Estimates from a network trained on simulations

- amorphous SiO$_2$/HfO$_2$ stack with an oxide layer whose cations are 50% yttrium and 50% zirconium: ML-r²SCAN (remark: a learned potential made the glass; this method failed a lab check; the HfO2 is largely crystalline) V$_t$ shift -0.230 V
- VPd2 on Si(001), with segregated Y: ML-r²SCAN areal energy density of the interface -0.84 J/m2
- K3FeSe3 (space group P21/c), (100) surface: ML-r2SCAN+rVV10 valence band maximum below the vacuum level 3.57 eV
- Rh$_2$Ir$_2$Cs$_2$GeSiAs$_2$ (space group C2, no. 5), (010)-oriented surface: ML-RPBE RPBE adsorption energy of C 4.31 eV
- AlSrC (space group P2$_1$2$_1$2, no. 18), (100)-oriented surface: ML-r2SCAN+rVV10 vacuum work function 3.01 eV
- Ca6SiN2 (space group Imm2): ML-r2SCAN+rVV10 ΔH$_f$ -0.72 eV per atom
- Hf$_5$Si$_3$/Si(001) metal-semiconductor junction, with Ba segregation: ML-r2SCAN with HSE06 band edges (remark: this method failed a lab check) n-type Schottky barrier 0.23 eV
- CoMn$_4$V$_5$ (space group P4/mmm, no. 123): ML-r²SCAN (remark: without LO-TO splitting) top zone-centre optical mode 313 cm^-1
- β-In$_{0.5}$Al$_{0.5}$GaO$_3$–β-Ga$_{0.75}$Al$_{1.25}$O$_3$ heterointerface on β-Ga$_2$O$_3$(001): an ML model of a dielectric-dependent hybrid + SOC (remark: this method failed a lab check) E$_v$(β-Al$_{0.5}$In$_{0.5}$GaO$_3$) - E$_v$(β-Al$_{1.25}$Ga$_{0.75}$O$_3$) 0.43 eV
- amorphous SiO$_2$–La$_2$O$_3$–GeO$_2$ (70.8 mol% SiO$_2$, 24.2 mol% La$_2$O$_3$, 5 mol% GeO$_2$): ML-r2SCAN with HSE06's shift (remark: a learned potential made the glass; this method failed a lab check) predicted Tauc gap energy E$_T$ 6.39 eV
- Ga$_2$ZnAgLa (space group I$\bar{4}$m2, no. 119), (1110)-oriented surface: ML-r²SCAN surface energy γ 1.13 J/m2
- orthorhombic CuSe$_2$(010)/orthorhombic SrZnO$_2$(100): ML-r2SCAN+rVV10 with HSE06 band edges (remark: this method failed a lab check) n-type Schottky barrier 3.04 eV
- rhombohedral SrCN$_2$(01$\bar{1}$2) on a cubic AlSb(110) substrate: ML-r2SCAN+rVV10 with HSE06 band edges E$_v$(SrCN$_2$) - E$_v$(AlSb) -2.49 eV
- interface between largely disordered CaSr and ZrO$_2$, with 7 O/nm² at the interface: ML-r²SCAN (remark: a learned potential made the glass) unrelaxed work of separation 3.59 J/m2
- Ti$_3$Ga/BAs(001) metal-semiconductor junction: ML-r2SCAN with HSE06 band edges (remark: this method failed a lab check) n-type Schottky barrier 0.98 eV
- SnLu$_6$Sb (space group P4/mmm, no. 123): ML-r²SCAN ΔH$_f$ -0.47 eV per atom
- SrCa$_2$Sb$_2$O$_8$ (space group R$\bar{3}$, no. 148): ML-HSE (remark: without LO-TO splitting) top zone-centre optical mode 756 cm^-1
- HgCdS$_2$ (space group I$\bar{4}$2d, no. 122), (110)-oriented surface: ML-r²SCAN energy of fluorine adsorption with the regularized-restored SCAN (r²SCAN) functional 0.94 eV
- BaNaP$_3$O$_9$ (space group P2$_1$2$_1$2$_1$, no. 19): ML-r²SCAN rigidity modulus 24.2 GPa
- mercury(I) tellurite (space group P$\bar{3}$m1, no. 164): ML-r²SCAN (remark: without LO-TO splitting) top zone-centre optical mode 681 cm^-1
- Zr$_5$Cu$_4$Si$_6$Ni$_{10}$ (space group Amm2, no. 38): ML-r²SCAN orientation-averaged linear expansion coefficient α(300 K) 9.8 ppm/°C
- (010)-oriented N3AuSm surface (space group P21/m, #11): ML-r²SCAN energy of fluorine adsorption with the regularized-restored SCAN (r²SCAN) functional -1.05 eV
- ML BiOI contacted by WSi$_2$(110): ML-r2SCAN+rVV10 unrelaxed work of separation W$_{sep}$ 0.60 J/m2
- GaHf$_2$N (space group P6$_3$/mmc, no. 194): ML-r²SCAN ΔH$_f$ -1.22 eV per atom